Compound  Symmetry  Theory  Bulk modulus [GPa]
CrTa3Se6  R-3m, rhombohedral  ML-DFT-r2SCAN  74
ordered HfGe0.125Si0.875  P-1, triclinic  ML-DFT-r2SCAN  157
Ba2YNbO6  I4/m, tetragonal  ML-DFT-r2SCAN  144
MnCr2Se2S2  F-43m, cubic  ML-DFT-r2SCAN  77
SrGe2O5  P4_3, tetragonal  ML-r2SCAN+U  109
AgPd2Sn  Fm-3m, cubic  ML-DFT-r2SCAN  141
KGeP  P63mc  ML-DFT-r2SCAN  40.6
C10H11FN  P2_1, monoclinic  ML-r2SCAN+rVV10  11.6
Ni2Be5O7  C2, monoclinic  ML-DFT-r2SCAN  209
CaHfRu2O6  Amm2, orthorhombic  ML-r2SCAN+U  190
NaSbP  C2/m, monoclinic  ML-DFT-r2SCAN  23.8
In2AlO2  P-3m1, trigonal  ML-DFT-r2SCAN  89
Y6Bi17WO36  P1, triclinic  ML-r2SCAN+U  50.7
InSn6As2Rh7  Pmm2, orthorhombic  ML-DFT-r2SCAN  141
In8As7PS32  P-4, tetragonal  ML-r2SCAN+rVV10  23.6
Li9Ag3P4  Pmm2, orthorhombic  ML-r2SCAN+rVV10  54
Cr6IrRh  Pm-3  ML-DFT-r2SCAN  140
Eu3Pa3Co6Sn2  Pmm2, orthorhombic  ML-DFT-r2SCAN  76
LuCrCoSi2  R-3m, rhombohedral  ML-DFT-r2SCAN  128
CdSn2As2  I41/amd  ML-DFT-r2SCAN  49.6
Sc2NiSi3  Amm2, orthorhombic  ML-DFT-r2SCAN  119
KMg3Al5SiO12Te  P2, monoclinic  ML-DFT-r2SCAN  81
Mg4CaO5  I4/m, tetragonal  ML-r2SCAN+rVV10  156
Hf2Mg2Zr2V4S5N5  P4/mmm  ML-DFT-PBEsol  173